crystal  symmetry  method  normal-incidence reflectivity from ε_∞
SrPaMoO6  P-31c  ML-hybrid DFT (HSE06)  0.115
Ba2SrFe3Te2SeO3  P-1  ML-r²SCAN and HSE06  0.180
disodium peroxide  Cmce  ML-hybrid DFT (HSE06)  0.0454
BiIn3S6  Pnma  ML-hybrid DFT (HSE06)  0.224
CoPS4  Pnma  ML-r²SCAN+U and HSE06  0.193
Y2SiSe3S12O2  Imma  ML-hybrid DFT (HSE06)  0.149
ordered Ba0.25Ca0.75MnO3  P-6m2  ML-r²SCAN+U and HSE06  0.164
PS2  P21  ML-r²SCAN and r²SCAN+rVV10  0.182
strontium zinc niobate  P-3m1  ML-hybrid DFT (HSE06)  0.120
Cs3Nd2Br9  R-3c  ML-hybrid DFT (HSE06)  0.074
CuZnPtO4  Imma  ML-r²SCAN and HSE06  0.149
K2CoTe2  Ibam  ML-r²SCAN+rVV10 and HSE06  0.129
HoScAl6C6  P63/mmc  ML-DFT (r2SCAN)  0.262
calcium tin oxide  I4/mcm  ML-hybrid DFT (HSE06)  0.102
Sr2NiHfO6  Fm-3m  ML-hybrid DFT (HSE06)  0.173
CaAl2Se4  R-3m  ML-hybrid DFT (HSE06)  0.150
MnFe7Bi16S32  Cmce  ML-hybrid DFT (HSE06)  0.270
Rb4Be3O5  Pa-3  ML-hybrid DFT (HSE06)  0.0528
Li2In3Ag3Rh2Se10  I-42m  ML-hybrid DFT (HSE06)  0.233
ZnNi4O5  Immm  ML-r²SCAN+U and HSE06  0.142
HTeEuTaO5  P4/nmm  ML-r²SCAN and HSE06  0.122
Cs2LiMnF6  C2/m  ML-hybrid DFT (HSE06)  0.0401
MgAsP  R3m  ML-r²SCAN and r²SCAN+rVV10  0.260
RhBO3  R-3c  ML-hybrid DFT (HSE06)  0.160
K7AgSi4O12  Pm  ML-hybrid DFT (HSE06)  0.0478
Cs2NaF4  Cmce  ML-r²SCAN and HSE06  0.0468
BaMg2H7  P4_12_12  ML-hybrid DFT (HSE06)  0.122
BiGaF6  R-3  ML-hybrid DFT (HSE06)  0.0467
LiGeNbO5  Pnma  ML-hybrid DFT (HSE06)  0.093
ZnBTi(PO4)3  R3c  ML-r²SCAN+U and HSE06  0.071
HoBi2O4Cl  P4/mmm  ML-DFT (r2SCAN)  0.148
LiLaO2  I41/amd  ML-hybrid DFT (HSE06)  0.098